Rough figures, taken from calculations and perturbed at random

diamond cubic Si [#227], Al_{Si}-Al_{Si} pair | approximate HSE06 | ε(0/-1) − Ev: 0.33 eV
alpha-Al₂O₃, V_{Al}-N_{O} pair | approximate HSE06 (remark: N_O–v_Al(+1) can rearrange into a lower defect; N_O–v_Al can rearrange into a lower defect) | ε(+1/0) − Ev: 2.35 eV
HfO₂ [#29], Ti_{Hf}-Al_{Hf} pair | approximate HSE06 (remark: Al_Hf–Ti_Hf(-8) may not be converged; some electrons of Al_Hf–Ti_Hf(-8) may be the host's own) | ε(-3/-8) − Ev: 6.28 eV
α-quartz SiO₂ [#154], C_{Si}-C_{Si} pair | approximate HSE06 (remark: C_Si–C_Si(0) may not be converged) | ε(+1/0) − Ev: 3 eV